Machine-learning estimates, not calculations

With ML-estimated r2SCAN+rVV10, we obtain for NbIr3(111) (Pm-3m) grown on ThTe(110) (Pm-3m) an ideal work of separation (W_sep) of 3.1 J m-2.

Calculations on NbAu2(11-20) (P6/mmm) grown on CoAl(110) (Pm-3m) with ML-estimated r2SCAN+rVV10 yield an ideal work of separation (W_sep) of 4.1 J m-2.

With ML-estimated r2SCAN+rVV10, we obtain for VTc(111) (Pm-3m) grown on C(0001) (P63/mmc) an ideal work of separation (W_sep) of 1.4 J m-2.

Calculations on P63/mmc Tl(0001) on Fm-3m NbN(100) with ML-estimated r2SCAN+rVV10 yield an ideal work of separation (W_sep) of 1.1 J m-2.

With ML-estimated r2SCAN+rVV10, we obtain for P4/mmm NbIr(110) on P63/mmc Ti2AlC(0001) an ideal work of separation (W_sep) of 5.1 J m-2.

With ML-estimated r2SCAN+rVV10, we obtain for AuSn(10-11) (P63/mmc) grown on KBr(100) (Fm-3m) (remark: this method failed a lab check: work of separation) an ideal work of separation (W_sep) of 0.4 J m-2.

Calculations on Cmcm CaAg(001) on Pm-3m CsPbF3(110) with ML-estimated r2SCAN+rVV10 (remark: this method failed a lab check: work of separation) yield an ideal work of separation (W_sep) of 1.1 J m-2.

With ML-estimated r2SCAN+rVV10, we obtain for Mg4Ta2O9(0001) (P-3c1) grown on SiO2(101) (I-42d) an ideal work of separation (W_sep) of 1.5 J m-2.

Calculations on Ir3Si(101) (I4/mcm) grown on NbAs2(10-1) (C2/m) with ML-estimated r2SCAN+rVV10 yield an ideal work of separation (W_sep) of 2.6 J m-2.

Calculations on Cr3C(011) (Pnma) grown on CaMoO4(001) (I41/a) with ML-estimated r2SCAN+rVV10 (remark: this method failed a lab check: work of separation) yield an ideal work of separation (W_sep) of 2.2 J m-2.

With ML-estimated r2SCAN+rVV10, we obtain for NbO(110) (Pm-3m) grown on SiO2(01-11) (P3221) (remark: this method failed a lab check: work of separation) an ideal work of separation (W_sep) of 1.8 J m-2.

Calculations on ThNi2(0001) (P6/mmm) grown on NaH(100) (Fm-3m) with ML-estimated r2SCAN+rVV10 (remark: this method failed a lab check: work of separation) yield an ideal work of separation (W_sep) of 1.2 J m-2.